Q: What does ML-DFT-r2SCAN give for the (114) face of cobalt nickel zinc carbide (Co2NiZnC) in P4/mmm?
A: The surface formation energy is 2.07 J/m2.

Task: estimate the ML-DFT-r2SCAN result for a (101)-oriented Rb2Hg(TeO3)2 surface in P-1.
Answer: surface formation energy 0.20 J/m2

Q: What does ML-DFT-r2SCAN give for the (100) surface of AgSn3 in Cmce?
A: The surface formation energy is 0.44 J/m2.

Q: What does ML-DFT-r2SCAN give for the (100) surface of RbMgF3 in Pm-3m?
A: The surface formation energy is 0.61 J/m2.

Task: estimate the ML-DFT-r2SCAN result for a (100)-oriented CaSiF6 surface in Fm-3m.
Answer: surface formation energy 0.43 J/m2

Q: What does ML-DFT-r2SCAN give for the (131) face of yttrium calcium silicide (YCaSi3) in Cmcm?
A: The surface formation energy is 0.77 J/m2.

Q: What does ML-DFT-r2SCAN give for the (101) face of yttrium iron antimonide (YFeSb) in Pnma?
A: The surface formation energy is 1.01 J/m2.

Q: What does ML-DFT-r2SCAN give for the (01-18) face of molybdenum arsenide (MoAs2) in R-3m?
A: The surface formation energy is 0.92 J/m2.